Surrogate-model predictions

Q: What does estimated r2SCAN+rVV10 give for CrB (010)/LaRh (010)?
A: The work of separation is 3.2 J m-2.

Task: estimate the estimated r2SCAN+rVV10 result for CdCl2 (0001)/CaO (100).
Answer: work of separation 0.3 J m-2

Task: estimate the estimated r2SCAN+rVV10 result for LaZn5 (10-10)/Zr2Se (010).
Answer: work of separation 2.4 J m-2

Task: estimate the estimated r2SCAN+rVV10 result for CaCN2 (01-12)/rhombohedral LaAlO3 (10-14).
Answer: work of separation 1.1 J m-2